Surrogate-model predictions

Crystal & Symmetry & Case & Functional & Remark & Result \\
\hline
wurtzite ZnO & P63mc & N on the O sublattice and a single F atom replacing O side by side & ML-predicted HSE06 & - & binding energy of the neutral pair 1.72 eV \\
polar orthorhombic HfO2 & - & nearest-neighbor pair of a Ta atom occupying a Hf site and Nb on the Hf site & ML-HSE06 & shallow levels aren't counted & thermodynamic charge transition level (-4/-5) from the valence band 5.68 eV \\
bulk hexagonal BN & - & C on B's site next to Zr on B's site & ML-HSE06 & shallow levels aren't counted & charge transition level (+1/0) below the conduction band minimum 2.13 eV \\
α-Al2O3 & - & nearest-neighbour pair of the N-on-O substitution and an interstitial K atom & surrogate HSE06 & - & binding energy in the neutral charge state 5.81 eV \\
quartz (O2Si) & #154 & K at an interstitial site neighboring vanadium at an interstitial site & estimated hybrid DFT (HSE06) & - & association energy (energy released on pairing) for (K_{i}–vanadium_{i})[−1] from K_{i}[−1] + vanadium_{i}[0] 1.06 eV \\
zinc-blende InP & - & Al on In's site next to interstitial H & surrogate HSE06 & - & charge-conserving binding energy for Al_In(0) + H_i(-1) → Al_In–H_i(-1) 0.21 eV \\
wurtzite GaN & - & Ta_Ga-Ta_Ga pair & ML-estimated HSE06 & - & Fermi-level-dependent binding energy at mid-gap -1.51 eV \\
ZrN & Fm-3m & Zn migration by the vacancy mechanism, rock-salt, on N's site, paired with a vacancy of N & surrogate r2SCAN & - & rate-limiting migration barrier 3.64 eV \\
hexagonal GeO2 & - & Na_Ge-Sn_Ge pair & ML-HSE06 & - & binding energy (attraction positive) for Na_Ge(+1) + Sn_Ge(0) → Na_Ge–Sn_Ge(+1) 0.67 eV \\
YOF & - & interstitial Si atoms, q = 0, rhombohedral & ML-estimated r2SCAN & - & migration enthalpy 1.49 eV \\
4H-silicon carbide & P6$_{3}$mc, #186 & complex formed by Sn at the Si position and vanadium in an interstitial position & ML-estimated DFT-HSE06 & shallow levels aren't counted & (0/+) level relative to the valence band maximum 2.29 eV \\
germanium & - & Pt_Ge-Cl_i pair & ML-estimated HSE06 & shallow levels aren't counted & thermodynamic charge transition level (0/-1) from the valence band 0.44 eV \\
TiC & Fm-3m & Ti-site Ca with an adjacent Ti vacancy, rock-salt & estimated r2SCAN & - & rate-limiting migration barrier 4.89 eV \\
wurtzite AlN & - & Nb occupying one Al site next to one S atom in place of a host N atom & surrogate HSE06 & shallow levels aren't counted & position of the 0/-1 level above the VBM 4.87 eV \\
β-Si3N4 & - & nearest-neighbour configuration of one Ge atom in place of a host Si atom and Be occupying one Si site & ML-HSE06 & - & binding energy (Fermi level at mid-gap) 0.02 eV \\
Si-I & - & Ge at a site normally held by Si next to the F-on-Si substitution & ML-estimated HSE06 & - & equilibrium binding energy at the valence band's top 0.26 eV \\
monoclinic ZrO2 & - & vacancy on the Zr site beside Sc in place of one Zr atom & surrogate HSE06 & shallow levels aren't counted & -3/-5 ionization level above the VBM 2.26 eV \\
zinc-blende SiGe & - & single Sn atom replacing Ge immediately neighbouring a single Ag atom replacing Si, an ordered alloy & ML-HSE06 & - & defect-pair binding energy for Ag_Si(0) + Sn_Ge(0) → Ag_Si–Sn_Ge(0) 0.2 eV \\
MgO & Fm-3m & -1 state of B_Mg with a neighbouring V_Mg, rock-salt & ML-predicted HSE06 & - & migration enthalpy 2.18 eV \\
In0.5Ga0.5As, with In and Ga in alternate (001) planes (the real alloy is mostly random) & - & Ti at a site normally held by Ga and one Zn atom in place of a host Ga atom on neighbouring sites & ML-HSE06 & - & binding energy (positive if they attract) (Ti_Ga(+1) + Zn_Ga(-1) → Ti_Ga–Zn_Ga(0)) 0.28 eV \\
Hf0.5Zr0.5O2 in hafnia's polar orthorhombic form, with Hf and Zr in alternate (001) planes & - & C_O-Se_O pair & ML-HSE06 & shallow levels aren't counted & transition level above valence band (+8/+6) 0.9 eV \\
bixbyite Y2O3 & - & diffusing S interstitials in the -2 charge state & ML-estimated r2SCAN & - & energy barrier for diffusion (excluding formation) 1.71 eV \\
C-type Sc2O3 & - & first-neighbour pair formed by the Be interstitial and the Ga_O substitutional defect & estimated HSE06 & - & complex binding energy for total charge +1 1.54 eV \\
bulk 2H-WS2 & - & Be at a W site next to Ga in place of one W atom & ML-estimated HSE06 & - & binding energy for E_F pinned at the conduction band's bottom -2.28 eV \\